Machine-learning estimates, not calculations

Si-I, Ag_Si substitution next to a copper atom at an interstitial site; estimated HSE06; binding energy (positive if they attract) (Fermi level at mid-gap) 0.77 eV
HfO2 (Pca21), S migration by the interstitial mechanism, polar orthorhombic, charge 0; ML-estimated HSE06; migration enthalpy 1.03 eV
sapphire (Al2O3), Ca on Al's site next to Li on Al's site; ML-predicted HSE06 (remark: shallow levels aren't counted); transition level above valence band (-1/-2) 2 eV
4H-SiC, Al on the C sublattice paired with one Be atom in place of a host Si atom at nearest-neighbour distance; ML-HSE06 (remark: shallow levels aren't counted); ε(+3/+1) − E_V 0.27 eV
rutile GeO2, complex of carbon in place of one oxygen atom and a C_i interstitial; estimated HSE06; binding energy (positive if they attract) (C_O(+2) + C_i(+2) → C_O–C_i(+4)) 2.17 eV
diamond-cubic Ge (Fd-3m), first-neighbour pair formed by the Zn-on-Ge substitution and one Ga atom in place of a host Ge atom; ML-predicted HSE06; charge-conserving binding energy for Ga_Ge(-1) + Zn_Ge(-2) → Ga_Ge–Zn_Ge(-3) -0.88 eV
α-quartz SiO2 (P3221), Sb replacing a Si atom paired with a F_i interstitial; estimated HSE06; fixed-charge binding energy for Sb_Si(+1) + F_i(0) → Sb_Si–F_i(+1) 0.37 eV
wurtzite GaN, Ga interstitial directly beside interstitial N; ML-predicted HSE06 (remark: shallow levels aren't counted); E(+3/+2) − E_VBM 0.34 eV
β-Ga2O3, Te on O's site next to Zr on Ga's site; ML-HSE06 (remark: shallow levels aren't counted); transition level above valence band (+3/+1) 1.32 eV
bixbyite In2O3 (Ia-3), La_In-S_O complex; ML-predicted HSE06; binding energy when E_F lies at the host's own trapped hole's level 0.07 eV
crystalline InGaZnO4, with Ga and Zn ordered in rows, Ge on Zn's site next to N on O's site; ML-predicted HSE06; complex binding energy for total charge +6 -2.3 eV
zinc-blende ZnTe, N(i) [-3]; estimated r2SCAN; migration enthalpy 1.44 eV